| crystal | symmetry | functional | predicted E_g (with SOC) [eV] |
|---|---|---|---|
| KIBr₄ | C2/c | ML-HSE06 | 2.71 |